Rough figures, taken from calculations and perturbed at random

HfO2 (Pca21), extra, interstitial hydrogen atom paired with a hydrogen atom at an interstitial site by approximate HSE06 => binding energy of the +2 complex 0.18 eV